Predictions of a model fitted to DFT for possibly hypothetical materials (not calculations).

[ML-r2SCAN with HSE06 band edges] CuZn2InSe4 (space group I-42m), aluminum at the zinc position, in the growth that favours it most (remark: further charges may be stable): defect formation energy E^f for a mid-gap Fermi level = 0.05 eV
[ML-r2SCAN with HSE06 band edges] SrCaSi (space group Pnma), interstitial neon atom, in the growth that favours it most (remark: further charges may be stable): defect formation energy E^f for a mid-gap Fermi level = 0.86 eV